Surrogate-model predictions

At the ML-estimated r2SCAN+rVV10 level, orthorhombic NiGe (101) deposited on trigonal AgScSe$_2$ (0001) (remark: this method failed a lab check: work of separation) shows a work of separation of 1.35 J/m².